Ru2V3TiTa3 (space group I-4m2), ruthenium vacancy hopping, path: the easiest
functional: ML-r2SCAN on a learned potential's paths
migration energy ΔEm: 2.87 eV

Zn2PdSr2 (space group C2/m), palladium vacancy hopping, path: the easiest
functional: ML-r2SCAN on a learned potential's paths
migration energy ΔEm: 1.21 eV

zinc aluminum selenide (space group Imma), interstitial selenium (Se(i)) diffusion, path: the easiest
functional: ML-HSE06 on a learned potential's paths
migration energy ΔEm: 0.32 eV

aluminium tantalate (space group P2/c), oxygen vacancy hopping, ion charge: -2, path: the easiest
functional: ML-HSE06 on a learned potential's paths
migration energy ΔEm: 1.42 eV